Machine-learning estimates, not calculations

ML-predicted r2SCAN predicts that migration of interstitial W in HfO2 (P21/c) (monoclinic, charge +6) has a long-range migration barrier of 2.42 eV.
ML-r2SCAN gives interstitial S diffusion in Y2O3 (Ia-3) (bixbyite, charge +2) a migration energy of 1.56 eV.